GeSi3 in R-3m, Ga on Ge's site
functional: ML-HSE06
remark: further charges may be stable
trap level Et − Ev (0/−): 0.03 eV

AlSb₀.₅As₀.₅/Ga₀.₃₁₂₅In₀.₆₈₇₅As grown on InP(001)
functional: ML-HSE06 with spin–orbit coupling
remark: this method failed a lab check
VBM of AlAs₀.₅Sb₀.₅ relative to In₀.₆₈₇₅Ga₀.₃₁₂₅As: -0.08 eV

amorphous SiO₂/HfO₂ interface modified by an oxide layer of 75 at.% Dy and 25 at.% Li on a cation basis
functional: ML-r2SCAN
remark: a learned potential made the glass; this method failed a lab check; the HfO2 is largely crystalline
threshold voltage shift ΔVth: -0.568 V

trigonal SnSe₂(0001)/orthorhombic InS(010) interface
functional: ML-r²SCAN+rVV10 with HSE06 band edges
VBM of SnSe₂ relative to InS: 0.34 eV

MgCu₂/BP(110) Schottky contact
functional: ML-r2SCAN
specific interfacial energy: 1.48 J/m^2

amorphous Ge–As–Te–Se (14 at.% Ge, 7 at.% As, 60 at.% Te and 19 at.% Se)
functional: ML-r²SCAN+rVV10
remark: a learned potential made the glass
ΔEf: 0.03 eV per atom

LuMn3Rh3S in R-3m
functional: ML-r2SCAN
formation energy from the elements: -0.69 eV per atom

NaAgAl₂Se₄ in Pc
functional: ML-r2SCAN
predicted band gap: 2.51 eV

Li₂ZnSiS₄(011) surface in Pna2₁
functional: an ML model of the study of adsorption in HSE06+D4 (starting from r²SCAN+rVV10's structures)
HSE06-D4 adsorption energy of CO: -0.46 eV

interface between Cu(111) and TiO₂(110) (brookite structure)
functional: ML-r²SCAN+rVV10 with HSE06 band edges
n-type Schottky barrier: 0.41 eV

TiTa₂Ir in P4₂/mmc
functional: ML-PBEsol
predicted band gap: 0.00 eV

amorphous AlHfSrScOx (Al:Hf:Sr:Sc = 41:28:20:11)
functional: ML-r²SCAN+rVV10
remark: a learned potential made the glass
mass density ρm: 5.41 g cm⁻³

Al₂Cu₂O₅ in Pna2₁
functional: ML-r2SCAN
formation energy from the elements: -2.13 eV per atom

Ag₂ZnGeTe₄ in Pc
functional: ML-r²SCAN+rVV10
bulk modulus: 46.9 GPa

Co6Sb3IrPt5 in F222
functional: ML-r2SCAN
formation energy from the elements: -0.07 eV per atom

amorphous GeAlOx (Ge:Al = 58:42)
functional: ML-HSE06
remark: a learned potential made the glass
predicted band gap including tail states: 4.73 eV